Machine-learning estimates, not calculations

Crystal & Theory & Remark & Ideal work of separation [J m-2] \\
\hline
V2AlC(0001) (P6_3/mmc) on an YN(100) (Fm-3m) substrate & estimated r2SCAN+rVV10 & this method failed a lab check: work of separation & 2.1 \\
Cu6Sn5(001) (C2/c) on a Nb3Pt(100) (Pm-3n) substrate & estimated r2SCAN+rVV10 & - & 3.42 \\
Cmcm NbB(111) on F-43m BAs(110) & estimated r2SCAN+rVV10 & this method failed a lab check: work of separation & 2.66 \\
V3S(101) (I-42m) on a BeO(10-10) (P6_3mc) substrate & estimated r2SCAN+rVV10 & this method failed a lab check: work of separation & 1.02 \\
Ca(111)/YSi(111) & estimated r2SCAN+rVV10 & this method has passed no lab check, and failed one on pairs that react & 1.44 \\
Cmcm Pd3S(111) on Fm-3m LaS(100) & estimated r2SCAN+rVV10 & - & 2.38 \\
Immm LiC(011) on Fm-3m Cs2ZrCl6(110) & estimated r2SCAN+rVV10 & - & 0.22 \\
I4/mcm Mo5Ge3(110) on Pnma Pt3Ge2(100) & estimated r2SCAN+rVV10 & - & 3.82 \\
MoO2(010) (P2_1/c) on a Bi2O3(010) (P2_1/c) substrate & estimated r2SCAN+rVV10 & this method failed a lab check: work of separation & 0.46 \\
TiGe2(010) (Fddd) on a C(100) (Fd-3m) substrate & estimated r2SCAN+rVV10 & this method failed a lab check: work of separation & 2.78 \\
MgGeP2(001) (I-42d) on a MgMoN2(10-12) (P6_3/mmc) substrate & estimated r2SCAN+rVV10 & - & 1.99 \\
Pm-3n Nb3Te(110) on Pm-3n Nb3Pt(110) & estimated r2SCAN+rVV10 & - & 6.26 \\
P-3m1 Ag2F(01-11) on I41/amd Sn(100) & estimated r2SCAN+rVV10 & - & 1.24 \\
P6/mmm TiB2(10-11) on Pm-3m BaNbO3(110) & estimated r2SCAN+rVV10 & - & 1.93 \\
Re(0001) (P6_3/mmc) on a B13C2(01-15) (R-3m) substrate & estimated r2SCAN+rVV10 & - & 4.69 \\
FePt(101) (P4/mmm) on a B13C2(01-15) (R-3m) substrate & estimated r2SCAN+rVV10 & - & 3.53 \\
CuAu(101)/LaGaO3(120) & estimated r2SCAN+rVV10 & this method failed a lab check: a work of adhesion's change between two substrates & 0.94 \\
PbS(100) (Fm-3m) on a K2PtS2(011) (Immm) substrate & estimated r2SCAN+rVV10 & - & 0.4 \\
NbO(100) (Pm-3m) on a VB2(10-12) (P6/mmm) substrate & estimated r2SCAN+rVV10 & - & 5.29 \\
SrF2(111) (Fm-3m) on a Rb2PtS2(011) (Immm) substrate & estimated r2SCAN+rVV10 & - & 0.3 \\
MnBi(10-10) (P6_3/mmc) on a LuIr2(110) (Fd-3m) substrate & estimated r2SCAN+rVV10 & - & 2.8 \\
ScNi2(100) (Fd-3m) on a Hf2Si(001) (I4/mcm) substrate & estimated r2SCAN+rVV10 & - & 4.32 \\
Fm-3m Ir(100) on P4/mbm YB4(100) & estimated r2SCAN+rVV10 & - & 3.85 \\
Ta2B(001) (I4/mcm) on an IrP3(100) (Im-3) substrate & estimated r2SCAN+rVV10 & this method failed a lab check: work of separation & 4.33 \\